Surrogate-model predictions for materials that may not exist

ML-r²SCAN run on Ni7Pt3 (space group C2/m) (remark: probably metallic, and in good metals electrons carry most of the heat) finished: theoretical minimum κL = 1.08 W m⁻¹ K⁻¹